Estimates for ideal, clean interfaces

Co2Si(001) (Pnma)/Ru(10-10) (P6_3/mmc)
functional: ML-estimated r2SCAN+rVV10
work of separation: 4.72 J/m²

Co(0001) (P6_3/mmc)/LaCu2(10-11) (P6/mmm)
functional: ML-estimated r2SCAN+rVV10
work of separation: 3.09 J/m²

YB4(100) (P4/mbm)/Ag(110) (Fm-3m)
functional: ML-estimated r2SCAN+rVV10
work of separation: 2.33 J/m²

Pd(111) on TaN(10−10) (tungsten carbide structure)
functional: ML-estimated r2SCAN+rVV10
remark: this method has passed no lab check, and failed one on pairs that react
work of separation: 2.41 J/m²